Calculated results with some random noise added

[approximate r2SCAN] GaSb, +1 state of mobile interstitial Ta, zinc-blende, unpaired electrons: 2 (remark: The search reached its limit of time before it had tried every likely hop, so a lower path is likelier than usual): energy barrier for diffusion (excluding formation) (in all three dimensions) = 1.57 eV
[approximate r2SCAN] wurtzite AlN, interstitially diffusing Co with charge +1, unpaired electrons: 2: kinetic barrier to long-range diffusion (within the (0 0 1) plane) = 1.24 eV
[approximate r2SCAN] GeO2 (P3121), Mn atom at an interstitial site in the +2 charge state, α-quartz, unpaired electrons: 5: rate-limiting migration barrier (along [0 0 1]) = 0.21 eV
[approximate r2SCAN] SiO2 (P3221), interstitial Zn diffusion, α-quartz, charge +2: kinetic barrier to long-range diffusion (along [0 0 1]) = 0.1 eV
[approximate r2SCAN] GaN, Ge in interstitial configuration with charge +2, wurtzite: migration barrier (within the (0 0 1) plane) = 0.67 eV
[approximate r2SCAN] HfO2 (Pca21), Co_int carrying total charge +3, polar orthorhombic (remark: At the highest saddle the closed shell isn't the lowest electronic state; If the spin changes on the way, to 4 unpaired electrons, the barrier in r2SCAN could be as low as 2.86 eV; If the spin changes on the way, to 4 unpaired electrons, the barrier in HSE06 could be as low as 2.84 eV; If the spin changes on the way, to 2 unpaired electrons, the barrier in r2SCAN in the smaller cell could be as low as 3.11 eV): migration barrier (along [0 0 1]) = 3.4 eV
[approximate r2SCAN] La2O3, Si interstitial, q = +4, hexagonal (remark: The lowest form's or the saddle's largest moves, in the smaller cell and then in HSE06, add up to over 0.8 Å, so HSE06's value is less sure): long-range migration barrier (within the (0 0 1) plane) = 2.32 eV
[approximate r2SCAN] hafnon, HfSiO4, +1 state of the interstitial F atom: energy barrier for diffusion (excluding formation) (along [1 0 0]) = 1.45 eV